Machine-learning estimates, not calculations

| Crystal | Space group | Case | Theory | Remark | Result |
|---|---|---|---|---|---|
| ZrSiO4 | I41/amd, #141 | complex formed by indium on the zirconium site and a vacant silicon site | ML-DFT-HSE06 | shallow levels aren't counted | transition level above valence band (+1/0) 0.46 eV |
| HfO2 | Pca21 | Cd on Hf's site next to a vacancy of Hf | estimated DFT-HSE06 | shallow levels aren't counted | transition level above valence band (-2/-3) 2.1 eV |